Learned estimates of DFT results for materials that may not exist (not simulated directly)

ZnSnSb2 (I-42d, No. 122), vanadium atom occupying a Sb lattice site, in the growth environment that most promotes this defect
functional: ML-r2SCAN+rVV10 with HSE06 band edges
remark: further charges may be stable
formation energy with the Fermi level at midgap: 2.00 eV

AgHCl2 (I4/mcm, No. 140), Er atom occupying an Ag lattice site
functional: an ML model of the study of a defect (r2SCAN, against HSE06's band edges)
remark: further charges may be stable
E_form (mid-gap Fermi level, growth conditions favoring the defect): 3.07 eV

Sr2CoTaO6 (Fm-3m, No. 225), Fe atom occupying a Ta lattice site, in the growth environment that most promotes this defect
functional: ML-r2SCAN with HSE06 band edges
remark: further charges may be stable
formation energy with the Fermi level at midgap: 0.76 eV

Sc4N3H3 (C2/m, No. 12), vacant H site, in the growth environment that most promotes this defect
functional: ML-r2SCAN with HSE06 band edges
remark: further charges may be stable
formation energy with the Fermi level at midgap: -0.33 eV

ordered BeGe0.5Si0.5As2 (I-4, No. 82), La interstitial
functional: an ML model of the study of a defect (r2SCAN, against HSE06's band edges)
remark: further charges may be stable
E_form (mid-gap Fermi level, growth conditions favoring the defect): 5.41 eV

Ag3NbSe2S2 (Cmm2), O on Se's site, in the growth that favours it most
functional: ML-r2SCAN+rVV10 with HSE06 band edges
remark: further charges may be stable
formation energy with the Fermi level at midgap: 1.54 eV

Rb2MnTeO6 (P-3m1, No. 164), As atom occupying a Te lattice site
functional: an ML model of the study of a defect (r2SCAN+rVV10, against HSE06's band edges)
remark: further charges may be stable
E_form (mid-gap Fermi level, growth conditions favoring the defect): 1.19 eV

Ba2PrSbS6 (Fm-3m, No. 225), vacant Sb site, in the growth environment that most promotes this defect
functional: ML-r2SCAN with HSE06 band edges
remark: further charges may be stable
formation energy with the Fermi level at midgap: 1.70 eV

Mg2GeO4 (Fd-3m, No. 227), Nd atom occupying a Ge lattice site, in the growth environment that most promotes this defect
functional: ML-r2SCAN with HSE06 band edges
remark: further charges may be stable
formation energy with the Fermi level at midgap: 3.50 eV

FeP2 (Pnnm, No. 58), C atom occupying a P lattice site, in the growth environment that most promotes this defect
functional: ML-r2SCAN with HSE06 band edges
remark: further charges may be stable
formation energy with the Fermi level at midgap: 3.07 eV

CaMgGe (Pnma, No. 62), As atom occupying a Ge lattice site, in the growth environment that most promotes this defect
functional: ML-r2SCAN with HSE06 band edges
remark: further charges may be stable
formation energy with the Fermi level at midgap: 0.33 eV

Cu4NiRh3Se2S6 (P-1, No. 2), Pb atom occupying a Cu lattice site, in the growth environment that most promotes this defect
functional: ML-r2SCAN+rVV10 with HSE06 band edges
remark: further charges may be stable
formation energy with the Fermi level at midgap: 1.20 eV